Estimates, from a fitted model

Columns: ML-estimated bandgap [electronvolts]; ML-estimated static dielectric constant ε_s; ML-estimated formation enthalpy [eV/atom]; ML-estimated bulk modulus [GPa]; ML-estimated average atomic volume [Å³ per atom]
NdCr0.85Fe0.15O3: 2.44, 22.0, -3.09, 190, 11.47
Zn1.9Mg0.1NF: 3.27, 9.5, -1.22, 110, 12.91
Ca6GaO8: 5.40, 10.6, -3.10, 119, 13.63
ZnFeSi2N4: 2.74, 10.6, -0.92, 194, 10.49
K2Dy2Sn3O10: 4.09, 15.8, -2.59, 147, 13.57
Cd0.32Mn0.68Te: 2.05, 11.1, -0.51, 36.8, 31.1
Rb1.56Ti5.49Ni2.51O16: 2.19, 21.9, -2.69, 125, 12.26
ZrAs2H6O10: 5.31, 7.4, -1.63, 35.3, 11.15
NaIn(BrO3)4: 4.82, 8.3, -0.40, 24.1, 15.51
Ca2O3: 4.77, 10.0, -2.68, 106, 13.24
Zn0.4Ca2.6O4: 4.58, 11.3, -2.75, 113, 13.18
Ru0.2Y0.8PS: 1.19, 17.0, -1.53, 91, 19.00
NaCd4As0.08P2.92: 1.02, 20.5, -0.28, 51, 22.6
Mg3B46Ge4C8: 2.32, 12.1, -0.12, 172, 8.68
BaCoSF: 1.27, 14.4, -2.23, 62, 18.94
Al0.1Ga0.9N: 3.55, 9.8, -0.81, 200, 11.42
PbAgTeBr: 1.13, 35.1, -0.48, 32.4, 29.7
SrMgV2O7: 2.93, 10.1, -2.81, 67, 13.23
Ag2Ga0.01In1.99SiSe6: 1.74, 11.1, -0.51, 37.0, 25.5
Ba2LaAlTe5: 1.53, 15.5, -1.57, 32.4, 35.8
Li2Ga0.4B3.6O7: 6.03, 6.2, -2.63, 49.5, 9.35
Ni2YInSe5: 0.77, 17.7, -0.88, 60, 21.5
K2MgSn3Se8: 1.89, 10.8, -0.82, 19.0, 30.3
CrS0.6BrO0.4: 1.60, 7.8, -1.24, 19.7, 20.9
Cd2InVO6: 2.86, 13.0, -1.88, 122, 12.92
CuY0.15Bi0.85ClO2: 1.66, 21.0, -1.31, 60, 16.43
SrCu0.97Co0.03Si4O10 (P4/ncc): 3.49, 6.4, -2.92, 76, 13.30
Na2MnV2O7: 1.90, 8.9, -2.36, 57, 13.57
Ho3Sc3Ti2O13: 3.52, 24.2, -3.75, 159, 12.24
CsScCdSe3: 2.14, 13.8, -1.46, 27.3, 29.3
LiMgSb0.8As0.2 (F-43m): 1.14, 14.0, -0.67, 38.6, 23.1
K4Na2SO6: 4.80, 7.7, -1.95, 37.7, 16.30